# ML estimates for materials that may not exist (not simulated directly)

Q: What does ML-r2SCAN+rVV10 give for rock salt-structured KBr(110) covered by CuPd(110) (remark: this method failed a lab check)?
A: The work of separation W_sep is 0.61 J/m^2.

Q: What does ML-r2SCAN+rVV10 give for zabuyelite-structured Li2CO3(001) covered by Bi(0001) (remark: this method failed a lab check)?
A: The work of separation W_sep is 0.22 J/m^2.

Task: estimate the ML-r2SCAN+rVV10 result for C(001) (diamond type) covered by Re(0001) (remark: this method failed a lab check).
Answer: work of separation W_sep 4.19 J/m^2

Task: estimate the ML-r2SCAN+rVV10 result for rock salt-structured ZrC(001) covered by Pd(111) (remark: this method failed a lab check).
Answer: work of separation W_sep 3.24 J/m^2

Q: What does ML-r2SCAN+rVV10 give for Ti-terminated 211 MAX-structured Ti2GaC(0001) covered by Zn(0001) (remark: this method failed a lab check)?
A: The work of separation W_sep is 3.51 J/m^2.

Task: estimate the ML-r2SCAN+rVV10 result for Sb(0001) on Ni2B(112) (CuAl2 structure) (remark: this method failed a lab check).
Answer: work of separation W_sep 1.83 J/m^2

Q: What does ML-r2SCAN+rVV10 give for Pt(111) on BaO-ended BaZrO3(001) (cubic perovskite structure) (remark: this method failed a lab check)?
A: The work of separation W_sep is 1.01 J/m^2.

Task: estimate the ML-r2SCAN+rVV10 result for MnP-structured PdSi(011) covered by La(111) (remark: this method failed a lab check).
Answer: work of separation W_sep 3.09 J/m^2

Q: What does ML-r2SCAN+rVV10 give for V-terminated A15-structured V3Si(001) covered by Ni(111) (remark: this method failed a lab check)?
A: The work of separation W_sep is 4.57 J/m^2.

Q: What does ML-r2SCAN+rVV10 give for Cu(001) on ZnAl2O4(001) (spinel structure) (remark: this method failed a lab check)?
A: The work of separation W_sep is 0.96 J/m^2.

Q: What does ML-r2SCAN+rVV10 give for Ru-terminated caesium chloride-structured RuSi(111) covered by Pt(111) (remark: this method failed a lab check)?
A: The work of separation W_sep is 3.97 J/m^2.

Q: What does ML-r2SCAN+rVV10 give for fluorite-structured CeO2(110) covered by Cu3Au(111) (remark: this method failed a lab check)?
A: The work of separation W_sep is 1.13 J/m^2.

Task: estimate the ML-r2SCAN+rVV10 result for X1 oxyorthosilicate-structured La2SiO5(100) covered by Ca(001) (remark: this method failed a lab check).
Answer: work of separation W_sep 1.02 J/m^2

Task: estimate the ML-r2SCAN+rVV10 result for sinoite-structured Si2N2O(010) covered by CuZn(110) (remark: this method failed a lab check).
Answer: work of separation W_sep 1.70 J/m^2

Q: What does ML-r2SCAN+rVV10 give for rock salt-structured ZrN(110) covered by CuAu(101) (remark: this method failed a lab check)?
A: The work of separation W_sep is 2.70 J/m^2.

Q: What does ML-r2SCAN+rVV10 give for SiO2(0001) (quartz type) covered by Na(110) (remark: this method failed a lab check)?
A: The work of separation W_sep is 0.19 J/m^2.